Estimated by a model fitted to DFT

orthorhombic HfO2 (Pca2_1, #29), Al–Sr defect pair (Al_Hf–Sr_Hf) by estimated HSE06 → binding energy (positive if they attract) (Al_Hf(0) + Sr_Hf(0) → Al_Hf–Sr_Hf(0)) 1.45 eV